Machine-learning estimates, not calculations

At the estimated HSE06 level, a nearest-neighbor pair of a Hf vacancy and Si replacing an O atom in monoclinic HfO2 (remark: shallow levels aren't counted) shows a -2/-4 level, VBM-referenced of 4.28 eV.
According to surrogate HSE06, P at a site normally held by Zr immediately neighbouring a single La atom replacing Zr in baddeleyite (ZrO2) (remark: shallow levels aren't counted) has a ε(0/-2) referenced to the valence band edge of 4.38 eV.
According to ML-HSE06, molybdenum substituting for carbon paired with tin substituting for carbon in 4H-SiC (remark: shallow levels aren't counted) has a +2/+1 ionization level above the VBM of 1.53 eV.